* orthorhombic Hf$_6$C$_4$Sb (Cmcm, #63): ML-r²SCAN bare intraband plasma frequency ħω_p 2.74 eV
* tetragonal Y$_2$Rh$_4$Zn$_2$Si (I4/mmm, #139): ML-r²SCAN bare intraband plasma frequency ħω_p 4.07 eV
* hexagonal RhFe$_2$Zn$_3$Ga$_3$ (P-62m, #189): ML-r²SCAN bare intraband plasma frequency ħω_p 3.47 eV
* Pd5Al6 (C2/m): ML-r²SCAN bare intraband plasma frequency ħω_p 5.43 eV
* tetragonal NbFeGa$_2$ (P4/mmm, #123): ML-r²SCAN bare intraband plasma frequency ħω_p 3.49 eV
* tetragonal La$_2$MgAg$_4$Al$_3$ (P-4m2, #115): ML-r²SCAN bare intraband plasma frequency ħω_p 4.13 eV
* hexagonal Sc$_4$Al$_2$In$_7$Ga$_3$Ni$_3$ (P-6m2, #187): ML-r²SCAN bare intraband plasma frequency ħω_p 3.66 eV
* Ce3SnY (Cmmm): ML-r²SCAN+rVV10 bare intraband plasma frequency ħω_p 2.33 eV
* tetragonal ZrTiNbPt (P4mm, #99): ML-r²SCAN bare intraband plasma frequency ħω_p 4.96 eV
* tetragonal Sr$_{16}$Ca$_8$Mg$_6$Rh$_3$ (I4/m, #87): ML-r²SCAN bare intraband plasma frequency ħω_p 2.10 eV
* tetragonal MgTa$_2$Pd$_3$ (P4/mmm, #123): ML-r²SCAN bare intraband plasma frequency ħω_p 5.56 eV
* trigonal ordered Ba$_{0.5}$Ca$_{0.5}$MgSn (P-3m1, #164): ML-r²SCAN bare intraband plasma frequency ħω_p 1.85 eV
* LaInPb (P-62m): ML-r²SCAN bare intraband plasma frequency ħω_p 1.92 eV
* orthorhombic Zn$_6$Cr$_4$Ga$_{10}$Ni$_9$Ir$_6$ (Pmn2$_1$, #31): ML-r²SCAN bare intraband plasma frequency ħω_p 2.45 eV
* K3RbPa2W6O24 (R-3m): ML-r²SCAN bare intraband plasma frequency ħω_p 1.38 eV
* orthorhombic Rh$_3$Pt$_2$Hf (Cmmm, #65): ML-r²SCAN bare intraband plasma frequency ħω_p 4.96 eV